A fitted model's guesses for real and hypothetical materials:

We ran an ML model of a learned potential on amorphous Ta54Si36Y10 oxide and found that its density is 5.15 g/cm³.

We ran an ML model of a learned potential on amorphous S32Si11Te57 and found that its density is 4.40 g/cm³.